Machine-learning estimates, not calculations

crystal & space group & system & theory & remark & result \\
\hline
GaP & - & Si–Fe complex (SiP–FeGa) & ML-estimated hybrid DFT (HSE06) & - & pair binding energy (positive means attraction) for Fe_Ga[-] + Si_P[-] ⇌ (Fe_Ga–Si_P)[2-] -0.49 eV \\
Si & - & Na–N complex (Na_i–N_i) & ML-predicted hybrid DFT (HSE06) & shallow levels aren't counted & (+/2+) defect level above the top of the valence band 0.06 eV \\
m-HfO2 & - & Mn–Sr complex (Mn_i–Sr_Hf) & ML-hybrid DFT (HSE06) & - & pair binding energy (positive means attraction) for n-type limit, E_F = E_c -0.14 eV \\
m-ZrO2 & - & Zn–Re complex (ZnZr–ReZr) & surrogate hybrid DFT (HSE06) & - & pair binding energy (positive means attraction) for Re_Zr[3+] + Zn_Zr[2-] ⇌ (Re_Zr–Zn_Zr)[+] 1.56 eV \\
In2O3 & Ia-3 & V_O-mediated P_O diffusion, bixbyite, singly negative & surrogate DFT (r2SCAN) & - & migration barrier 2.88 eV \\
ZnO & - & migration of the Bi interstitial, singly positive & surrogate DFT (r2SCAN) & - & migration barrier 0.84 eV \\
molybdenite (MoS2) & P63/mmc & Co–Ta complex (Co_i–Ta_Mo) & ML-predicted hybrid DFT (HSE06) & - & pair binding energy (positive means attraction) for Ta_Mo[-] + Co_i[+] ⇌ (Ta_Mo–Co_i)[0] 0.51 eV \\
h-BN & P63/mmc & Ni–C complex (Ni_i–C_B) & surrogate hybrid DFT (HSE06) & shallow levels aren't counted & (+/2+) defect level below the bottom of the conduction band 4.74 eV \\
MgO & - & Ti–C complex (TiMg–CO) & ML-predicted hybrid DFT (HSE06) & - & pair binding energy (positive means attraction) for C_O[0] + Ti_Mg[2+] ⇌ (C_O–Ti_Mg)[2+] 0.86 eV \\
alpha-Al2O3 & R-3c & Ga on Al's site next to Sn on Al's site & ML-estimated hybrid DFT (HSE06) & - & pair binding energy (positive means attraction) for neutral pair from neutral constituents 0.03 eV \\
4H-SiC & P63mc & O–Mg complex (OC–MgC) & ML-estimated hybrid DFT (HSE06) & shallow levels aren't counted & (0/+) defect level above the top of the valence band 1.18 eV \\
cubic Y2O3 & Ia-3 & O–In complex (O_i–In_Y) & estimated hybrid DFT (HSE06) & - & pair binding energy (positive means attraction) for n-type limit, E_F = E_c -0.75 eV \\